A fitted model's guesses for materials that may not exist

Re(0001) on Mg-ended KMgF3(001) (cubic perovskite structure) by ML-r2SCAN+rVV10 (remark: this method failed a lab check) → reversible work per unit area to separate the interface into two free surfaces 0.55 J m-2